{"formula": "Fe2GaVO6", "sg": "R3", "case": "at 300 K", "xc": "ML-r2SCAN meta-GGA", "volumetric heat capacity at constant volume [MJ/(m³ K)]": 3.15}
{"formula": "SrMg2P2IrO10", "sg": "P63/mcm", "case": "at 300 K", "xc": "ML-r2SCAN meta-GGA", "volumetric heat capacity at constant volume [MJ/(m³ K)]": 2.29}
{"formula": "Be2Sb2O7", "sg": "Fd-3m", "case": "at 300 K", "xc": "ML-r2SCAN meta-GGA", "volumetric heat capacity at constant volume [MJ/(m³ K)]": 2.73}
{"formula": "CsAgCuVTe4", "sg": "Pna21", "case": "at 300 K", "xc": "ML-r²SCAN+rVV10", "volumetric heat capacity at constant volume [MJ/(m³ K)]": 1.22}
{"formula": "CsTl2CaCl5", "sg": "Immm", "case": "at 300 K", "xc": "ML-r²SCAN+rVV10", "volumetric heat capacity at constant volume [MJ/(m³ K)]": 1.23}
{"formula": "Na3SbO4 (trisodium antimonate)", "sg": "P2/c", "case": "at 300 K", "xc": "ML-r2SCAN meta-GGA", "volumetric heat capacity at constant volume [MJ/(m³ K)]": 2.77}
{"formula": "SrRuTeO6", "sg": "P312", "case": "at 300 K", "xc": "ML-r2SCAN meta-GGA", "volumetric heat capacity at constant volume [MJ/(m³ K)]": 2.20}
{"formula": "ZnNi2TeO6", "sg": "P21/c", "case": "at 300 K", "xc": "ML-r²SCAN+U", "volumetric heat capacity at constant volume [MJ/(m³ K)]": 3.02}
{"formula": "MgMoO3", "sg": "Cmcm", "case": "at 300 K", "xc": "ML-r²SCAN+U", "volumetric heat capacity at constant volume [MJ/(m³ K)]": 2.90}
{"formula": "Sc3TaTi2Ga2O14", "sg": "P1", "case": "at 300 K", "xc": "ML-r2SCAN meta-GGA", "volumetric heat capacity at constant volume [MJ/(m³ K)]": 2.83}
{"formula": "SrCrTeO6", "sg": "P-31c", "case": "at 300 K", "xc": "ML-r2SCAN meta-GGA", "volumetric heat capacity at constant volume [MJ/(m³ K)]": 2.26}
{"formula": "NiTiGeO5", "sg": "P-1", "case": "at 300 K", "xc": "ML-r²SCAN+U", "volumetric heat capacity at constant volume [MJ/(m³ K)]": 2.77}
{"formula": "Ba3Ca2Y10O20", "sg": "P42/nmc", "case": "at 300 K", "xc": "ML-r2SCAN meta-GGA", "volumetric heat capacity at constant volume [MJ/(m³ K)]": 2.25}
{"formula": "SrLuTaCuO6", "sg": "C2/m", "case": "at 300 K", "xc": "ML-r2SCAN meta-GGA", "volumetric heat capacity at constant volume [MJ/(m³ K)]": 2.63}
{"formula": "BaNi2O4", "sg": "P2/c", "case": "at 300 K", "xc": "ML-r²SCAN+U", "volumetric heat capacity at constant volume [MJ/(m³ K)]": 2.42}
{"formula": "GdAu3O6", "sg": "C2/c", "case": "at 300 K", "xc": "ML-r2SCAN meta-GGA", "volumetric heat capacity at constant volume [MJ/(m³ K)]": 2.36}
{"formula": "EuTiZn2PF7", "sg": "P1", "case": "at 300 K", "xc": "ML-r2SCAN meta-GGA", "volumetric heat capacity at constant volume [MJ/(m³ K)]": 2.42}
{"formula": "CaHfMoO6", "sg": "C2/m", "case": "at 300 K", "xc": "ML-r2SCAN meta-GGA", "volumetric heat capacity at constant volume [MJ/(m³ K)]": 2.34}
{"formula": "LiInCr4O8", "sg": "F-43m", "case": "at 300 K", "xc": "ML-r²SCAN+U+rVV10", "volumetric heat capacity at constant volume [MJ/(m³ K)]": 2.82}
{"formula": "Y2VO4(PO4)", "sg": "I-4m2", "case": "at 300 K", "xc": "ML-r2SCAN meta-GGA", "volumetric heat capacity at constant volume [MJ/(m³ K)]": 2.27}
{"formula": "HgI", "sg": "R3m", "case": "at 300 K", "xc": "ML-r2SCAN meta-GGA", "volumetric heat capacity at constant volume [MJ/(m³ K)]": 1.07}
{"formula": "Cs2ReH9", "sg": "P-62m", "case": "at 300 K", "xc": "ML-r2SCAN meta-GGA", "volumetric heat capacity at constant volume [MJ/(m³ K)]": 1.22}
{"formula": "NdNbO4 (neodymium orthoniobate)", "sg": "C2/c", "case": "at 300 K", "xc": "ML-r2SCAN meta-GGA", "volumetric heat capacity at constant volume [MJ/(m³ K)]": 2.39}
{"formula": "Lu2TiO5", "sg": "Pnma", "case": "at 300 K", "xc": "ML-r2SCAN meta-GGA", "volumetric heat capacity at constant volume [MJ/(m³ K)]": 2.51}